Surrogate-model predictions for real and hypothetical materials

compound & symmetry & functional & Pugh's ratio B/G \\
\hline
Cu$_{8}$Cr & I4/mmm & ML-r2SCAN meta-GGA & 2.66 \\
BaGe(NbO$_{4}$)$_{2}$ & C2/m & ML-r2SCAN meta-GGA & 1.73 \\
Y$_{2}$CuGe$_{2}$Si & Fmmm & ML-r2SCAN meta-GGA & 1.48 \\
Ni2RhAl & P4/mmm & ML-r2SCAN meta-GGA & 2.33 \\
ordered Ca$_{3}$In$_{1.75}$Ga$_{0.25}$Ge$_{3}$O$_{12}$ & P-1 & ML-r2SCAN meta-GGA & 2.17 \\
RuPtZnGe & F-43m & ML-r2SCAN meta-GGA & 4.62 \\
LiTaF6 & P-31c & ML-r2SCAN meta-GGA & 1.159 \\
AuGe$_{6}$Al$_{8}$ & R-3 & ML-r2SCAN meta-GGA & 2.16 \\
VNiAu$_{2}$Se$_{7}$ & P-1 & ML-r2SCAN+rVV10 & 2.10 \\
Ac2PdS & Cmcm & ML-r2SCAN meta-GGA & 2.57 \\
Y$_{3}$Mg$_{5}$SiAg$_{5}$ & R-3m & ML-r2SCAN meta-GGA & 2.67 \\
Sc$_{4}$ZnC$_{2}$Bi & P-6m2 & ML-r2SCAN meta-GGA & 1.86 \\
Ti5In4Fe & P4/mmm & ML-r2SCAN meta-GGA & 1.76 \\
BaCoGe & P-3 & ML-r2SCAN meta-GGA & 1.97 \\
ScAu$_{2}$ & I4/mmm & ML-r2SCAN meta-GGA & 2.58 \\
CaPt$_{5}$P$_{2}$ & Immm & ML-r2SCAN meta-GGA & 4.36 \\